non-crystalline GaGeTeS (atomic ratio Ga:Ge:Te:S = 5:24:18:53) | ML-r2SCAN+D3 (remark: a learned potential made the glass) | ΔE_form -0.2 eV atom⁻¹
La15YSc13Cl2 (Fmm2) | ML-r2SCAN | bulk elastic modulus 35 GPa
SbPO5 (P212121), T = 300 K | ML-r2SCAN | lattice thermal conductivity κ_pure of isotopically pure material 6 W m⁻¹ K⁻¹
Li3In2Ge4 (P63/mmc) | ML-r2SCAN, quasi-harmonic to first order | mean linear thermal expansion coefficient at 300 K from r2SCAN 18 ×10⁻⁶ K⁻¹
Fm-3m ScAs(100) on Pnma CaSnO3(100) | ML-r2SCAN+rVV10 with HSE06 band edges (remark: this method failed a lab check) | electron Schottky barrier 0.4 eV
In0.8125Ga0.1875As0.6875P0.3125/In0.5625Al0.375Ga0.0625As heterojunction grown on InP(001) | ML-HSE06 + SOC (remark: this method failed a lab check) | band offset CBM(In0.5625Al0.375Ga0.0625As) − CBM(In0.8125Ga0.1875As0.6875P0.3125) 0.3 eV
TiSO4 (Cc) | ML-r2SCAN (remark: without LO-TO splitting) | highest-frequency Γ mode without LO–TO splitting 1088 cm^-1
CaP2TeO8 (P-1) | ML-r2SCAN+U and HSE06 | high-frequency dielectric constant 3.1
Ge0.90625Si0.09375/Ga0.6875Al0.3125P heterojunction grown on GaAs(001) | ML-HSE06 + SOC (remark: this method failed a lab check) | band offset VBM(Si0.09375Ge0.90625) − VBM(Al0.3125Ga0.6875P) 1.0 eV
crystalline NiRu/HfSiO4 interface, with 4.5 O/nm² at the interface | ML-r2SCAN (remark: a learned potential made the glass) | W_sep (unrelaxed) 1.1 J m-2
Mg4AlSi7O16 (P-1) | ML-r2SCAN+U | shear modulus μ 58 GPa
CuPd(110) on NbO(110) (niobium monoxide structure) | ML-r2SCAN+rVV10 (remark: this method failed a lab check) | work of separation (WoS) 3.1 J m-2
In7AlAs8 (C2) | ML-r2SCAN+rVV10 | effective mass of electrons 0.05 m₀
Ca3Hg3Sb4 (I-43d), interstitial Hg | ML-r2SCAN+rVV10 with HSE06 band edges (remark: further charges may be stable) | E(0/1+) - E_VBM 0.6 eV
LiAgO (Ima2), neutral missing oxygen atom, μ_O at the O-rich limit | ML-r2SCAN | energy of formation 2.7 eV
ZrIr3/GaP (110) | ML-r2SCAN with HSE06 band edges (remark: this method failed a lab check) | electron Schottky barrier 1.1 eV